# Predictions of a model fitted to DFT for real and hypothetical materials

With ML-HSE06 hybrid DFT, we obtain for a Si-on-Se antisite defect (Si$_{\mathrm{Se}}$) in Se1 Si1 (F222) (remark: further charges may be stable) a donor level (0/+) above E$_v$ of 0.24 eV.

With ML-HSE06 hybrid DFT, we obtain for an O vacancy (V$_{\mathrm{O}}$) in Sr$_3$ZnO$_4$ (strontium zinc oxide) (Pm$\bar{3}$m) (remark: further charges may be stable) a donor level (0/+) above E$_v$ of 2.50 eV.

Calculations on Fe on Mg's site in MgZn3O4 (Cm) with ML-r2SCAN with HSE06 band edges (remark: further charges may be stable) yield a donor level (0/+) above E$_v$ of 2.73 eV.

Calculations on an O interstitial (O$_{\mathrm{i}}$) in CeSnO$_4$ (cerium tin oxide) (P$\bar{1}$) with ML-HSE06 hybrid DFT (remark: further charges may be stable) yield a donor level (0/+) above E$_v$ of 1.13 eV.

With ML-r2SCAN with HSE06 band edges, we obtain for Se on Zn's site in Zn2SeS (P3m1) (remark: further charges may be stable) a donor level (0/+) above E$_v$ of 0.65 eV.

With ML-HSE06 hybrid DFT, we obtain for a S interstitial (S$_{\mathrm{i}}$) in ordered Zr$_{0.875}$Ti$_{0.125}$S$_2$ (P1) (remark: further charges may be stable) a donor level (0/+) above E$_v$ of 0.50 eV.

With ML-r2SCAN with HSE06 band edges, we obtain for a substitutional Sn impurity at the In site (Sn$_{\mathrm{In}}$) in ordered In$_{0.25}$Al$_{0.75}$P (P$\bar{4}$3m) (remark: further charges may be stable) a donor level (0/+) above E$_v$ of 2.34 eV.

With ML-HSE06 hybrid DFT, we obtain for a substitutional F impurity at the O site (F$_{\mathrm{O}}$) in Sr$_2$PbTiO$_6$ (strontium lead titanium oxide) (P2$_1$/c) (remark: further charges may be stable) a donor level (0/+) above E$_v$ of 2.96 eV.

With ML-HSE06 hybrid DFT, we obtain for a substitutional Cr impurity at the Cu site (Cr$_{\mathrm{Cu}}$) in Ba4 Cu8 Ge1 S12 Se4 Si3 (P3) (remark: further charges may be stable) a donor level (0/+) above E$_v$ of 1.05 eV.

With ML-DD-RSH-CAM, we obtain for interstitial Ge in SnGeCa4 (I41md) (remark: further charges may be stable) a donor level (0/+) above E$_v$ of 0.32 eV.

With ML-HSE06 hybrid DFT, we obtain for a substitutional Sr impurity at the Rb site (Sr$_{\mathrm{Rb}}$) in RbYS$_2$ (rubidium yttrium sulfide) (R$\bar{3}$m) (remark: further charges may be stable) a donor level (0/+) above E$_v$ of 3.25 eV.

Calculations on I on O's site in Cu2B2PbSO9 (Cc) with ML-r2SCAN with HSE06 band edges (remark: further charges may be stable) yield a donor level (0/+) above E$_v$ of 2.34 eV.